Properties predicted by machine learning for real and hypothetical materials (not simulated directly)

ordered K0.5Cs0.5S (space group P6_3/mmc) by ML-r2SCAN => vibrational Helmholtz free energy at 200 K -12 meV atom⁻¹
Hf2ZrS6 (space group P312) by ML-r2SCAN+rVV10 => vibrational Helmholtz free energy at 200 K 21 meV atom⁻¹
BaAlF6 (space group R-3m) by ML-r2SCAN => vibrational Helmholtz free energy at 200 K 28 meV atom⁻¹
CaS2O6F2 (space group P-3) by ML-r2SCAN+rVV10 => vibrational Helmholtz free energy at 200 K 76 meV atom⁻¹
MgSc4Al6Cu (space group P6_3/mmc) by ML-r2SCAN => vibrational Helmholtz free energy at 200 K 25 meV atom⁻¹
ScMn2SnSe5S2 (space group P-1) by ML-r2SCAN+rVV10 => vibrational Helmholtz free energy at 200 K 4 meV atom⁻¹
AgVO4 (space group I41/a) by ML-r2SCAN => vibrational Helmholtz free energy at 200 K 56 meV atom⁻¹
TcNi (space group Pmc2_1) by ML-r2SCAN => vibrational Helmholtz free energy at 200 K 19 meV atom⁻¹
Nd2O3 (space group Ia-3) by ML-r2SCAN => vibrational Helmholtz free energy at 200 K 39 meV atom⁻¹
Rb2O (space group Fm-3m) by ML-r2SCAN => vibrational Helmholtz free energy at 200 K -11 meV atom⁻¹
Pr3GeSb3Pt3 (space group I-43d) by ML-r2SCAN+rVV10 => vibrational Helmholtz free energy at 200 K -14 meV atom⁻¹
Ba4Hf3Ru3O13 (space group P321) by ML-r2SCAN => vibrational Helmholtz free energy at 200 K 40 meV atom⁻¹